ML-DFT-r2SCAN predicts that SrZrAl2O6 (R3) has an energy of formation of -3.36 eV per atom.